Estimates, from a fitted model

For each compound: ML-estimated band-gap energy [eV]; ML-estimated total thermal conductivity [W/(m K)]; ML-estimated static dielectric constant; ML-estimated temperature of fusion [kelvin]
InAgGeS4: 2.58, 0.91, 9.4, 1072
K$_{2}$Co$_{3}$AgSe$_{6}$: 0.78, 1.46, 10.6, 989
CuC$_{0.97}$Sr$_{0.03}$SNI$_{0.04}$: 3.82, 2.16, 5.3, 751
CuInSe$_{1.84}$Te$_{0.16}$: 0.96, 3.13, 12.4, 1157
Ga$_{3}$As$_{8}$ [R$\bar{3}$]: 0.98, 3.39, 18.0, 911
RbTmTe$_{2}$: 2.44, 1.64, 10.9, 1573
Ge0.05Sn0.95S: 1.14, 1.12, 30.8, 1011
KLuSiS$_{4}$: 3.62, 1.52, 9.9, 1358